# Values estimated by a neural network for known or invented materials (not calculations)

Calculations on Zr<sub>4</sub>GaGe<sub>7</sub> [R-3m] with ML-r2SCAN meta-GGA yield a shear modulus of 80 GPa.

With ML-r2SCAN meta-GGA, we obtain for Pa2V4Zn3C3 [C2/c] a predicted band gap of 0.00 eV.

With ML-r2SCAN meta-GGA, we obtain for amorphous As54Ge19Se27 (remark: a learned potential made the glass) a static dielectric constant of 14.0.

Calculations on a (001)-oriented surface of TaPd<sub>6</sub>Pt [I4/mmm] with ML-r2SCAN meta-GGA yield a surface energy of 1.68 J/m2.

Calculations on a (201)-oriented surface of Mn<sub>3</sub>Ag<sub>7</sub> [C2/m] with ML-r2SCAN meta-GGA yield a surface energy of 1.17 J/m2.

Calculations on In(101)/rock salt-type LiCl(001) with ML-r2SCAN+rVV10 (remark: this method failed a lab check) yield a work of separation of 0.25 J/m².

With ML-HSE06 hybrid DFT, we obtain for KLiMg<sub>2</sub>GaP<sub>3</sub> [P2/m] a predicted band gap of 1.93 eV.

Calculations on a GaAsSb (Sb fraction 0.9375)/AlGaSb (Al fraction 0.0625) heterostructure, strained to GaSb (001) with ML-HSE06+SOC (remark: this method failed a lab check) yield an electron barrier from the first layer into the second of 0.12 eV.

With ML-r2SCAN+rVV10, we obtain for C<sub>14</sub>H<sub>13</sub>N<sub>3</sub>O<sub>2</sub>S [P-1] a hole mass of 9.4 m_e.

With ML-HSE06 hybrid DFT, we obtain for Al replacing Zn in ordered Cd<sub>0.5</sub>Zn<sub>0.5</sub>S [Pna2<sub>1</sub>] (remark: further charges may be stable) a transition level above valence band (+1/0) of 2.69 eV.

With ML-r2SCAN meta-GGA, we obtain for K<sub>3</sub>Co<sub>3</sub>TiS<sub>8</sub> [R-3m] a predicted band gap of 0.79 eV.

Calculations on Si<sub>2</sub>O<sub>3</sub> [R-3c] with ML-HSE06 hybrid DFT yield a static permittivity of 5.14.

With ML-r2SCAN+rVV10 with HSE06 band edges, we obtain for CuAu(101)/BN(0001) (layered boron nitride type) an electron barrier of 3.53 eV.

With ML-r2SCAN meta-GGA, we obtain for the (101) surface of Hf3PdIn7 [Pnma] an adsorption energy of CH3 by r2SCAN of 0.08 eV.

Calculations on amorphous Ge31Sb21As8Se40 with ML-r2SCAN+rVV10 (remark: a learned potential made the glass) yield a formation energy of -0.06 eV/atom.

With ML-HSE06+SOC, we obtain for Ge0.875Sn0.125/Si0.875Ge0.0625Sn0.0625 on Si0.5Ge0.5(001) (remark: this method failed a lab check) an electron barrier from the first layer into the second of -0.35 eV.

Calculations on Al(001)/orthorhombic perovskite-type YAlO<sub>3</sub>(010) with ML-r2SCAN+rVV10 with HSE06 band edges yield an electron barrier of 3.20 eV.

Calculations on a dilute Mo impurity in Al [Fm-3m] with ML-r2SCAN meta-GGA yield a heat of solution from its element of -0.88 eV.

Calculations on NbW in contact with a-ZrO<sub>2</sub> with ML-r2SCAN meta-GGA (remark: a learned potential made the glass; this method failed a lab check) yield an effective work function of 3.93 eV.

With ML-r2SCAN+rVV10 with HSE06 band edges, we obtain for P63/mmc Ti2AlN(0001) on R3c LiNbO3(11-20) (remark: this method failed a lab check) an electron barrier of 0.57 eV.

Calculations on C<sub>16</sub>H<sub>13</sub>FO<sub>2</sub>Se [P-1] with ML-r2SCAN+rVV10 yield a mean electron mass of 6.2 m_e.

With ML-DFT (PBEsol), we obtain for a (01-18)-oriented surface of Zr<sub>4</sub>Ti<sub>6</sub>Mn<sub>2</sub>Nb<sub>5</sub>Rh<sub>5</sub> [R-3m] a work function of 4.04 eV.

With ML-r2SCAN meta-GGA, we obtain for Ba3InN3 [P63/m] a mean lattice thermal conductivity with one isotope of each element at 300 K by the Boltzmann equation in r2SCAN of 2.05 W/(m K).

Calculations on the (001) surface of HfGa2 [I41/amd] with ML-r2SCAN meta-GGA yield a surface energy of 1.36 J/m2.

Calculations on Pb<sub>3</sub>P<sub>4</sub>O<sub>13</sub> [P1] with ML-HSE06 hybrid DFT yield an electronic permittivity of 3.18.

With ML-r2SCAN meta-GGA, we obtain for a (100)-oriented surface of TiP<sub>6</sub> [Pm-3m] a work function of 4.93 eV.

Calculations on a Sr<sub>0.5</sub>Pb<sub>0.5</sub>TiO<sub>3</sub>/Sr<sub>0.5</sub>Ca<sub>0.5</sub>Zr<sub>0.25</sub>Sn<sub>0.75</sub>O<sub>3</sub> heterostructure, strained to BaZrO<sub>3</sub> (001) with an ML model of a dielectric-dependent hybrid+SOC (remark: this method failed a lab check) yield an electron barrier from the first layer into the second of 0.94 eV.

With ML-r2SCAN meta-GGA, we obtain for the 3C-SiC(001)/Ta<sub>2</sub>AlC interface an interface energy of 1.53 J/m².

Calculations on Sc<sub>5</sub>Pt<sub>6</sub> [P2<sub>1</sub>/m] with ML-r2SCAN meta-GGA yield a plasma energy in r2SCAN of 3.18 eV.

With ML-r2SCAN meta-GGA, we obtain for In/Ni site exchange in ScNiInN [P4/nmm] (charge: 0) an energy to exchange two nearby atoms of 2.46 eV.

Calculations on KInS<sub>2</sub> [R-3m] with ML-r2SCAN meta-GGA yield a hole mass of 1.23 m_e.

Calculations on amorphous Nb0.7Si0.3O1.71N0.43 on 4H-SiC with ML-r2SCAN with hybrid band edges (remark: a learned potential made the glass; this method failed a lab check) yield an electron barrier of -0.20 eV.